Estimates for ideal, clean interfaces

Q: What does ML-r²SCAN+rVV10 give for Ce(001)/W2C(111) (remark: this method has passed no lab check, and failed one on pairs that react)?
A: The work of separation is 3.72 J/m².

Task: estimate the ML-r²SCAN+rVV10 result for KZnF3(100) covered by Ni3Sn4(100) (remark: this method failed a lab check: work of separation).
Answer: work of separation 0.87 J/m²

Q: What does ML-r²SCAN+rVV10 give for Ba3MgNb2O9(10-12) covered by AgGaSe2(101)?
A: The work of separation is 1.01 J/m².

Q: What does ML-r²SCAN+rVV10 give for Ce(111) on HfC(001) (rock salt structure) (remark: this method has passed no lab check, and failed one on pairs that react)?
A: The work of separation is 2.34 J/m².

Q: What does ML-r²SCAN+rVV10 give for InTe(100) covered by LaS(100)?
A: The work of separation is 1.19 J/m².

Task: estimate the ML-r²SCAN+rVV10 result for Co2Si(100) covered by Hf5Te4(100).
Answer: work of separation 2.87 J/m²

Q: What does ML-r²SCAN+rVV10 give for NbIr(101) covered by Ni(100)?
A: The work of separation is 5.04 J/m².

Q: What does ML-r²SCAN+rVV10 give for Hf2Si(101) covered by Ta3AlC2(0001)?
A: The work of separation is 4.46 J/m².

Task: estimate the ML-r²SCAN+rVV10 result for SnO2(100) covered by RhTe(10-10) (remark: this method failed a lab check: work of separation).
Answer: work of separation 0.41 J/m²

Task: estimate the ML-r²SCAN+rVV10 result for Xe(110) covered by YbHg(111) (remark: this method failed a lab check: work of separation).
Answer: work of separation 0.28 J/m²

Q: What does ML-r²SCAN+rVV10 give for Co(0001)/TaC(001) (remark: this method has passed no lab check, and failed one on pairs that react)?
A: The work of separation is 3.17 J/m².

Task: estimate the ML-r²SCAN+rVV10 result for Ca(001)/B-terminated HfB2(0001) (remark: this method has passed no lab check, and failed one on pairs that react).
Answer: work of separation 3.6 J/m²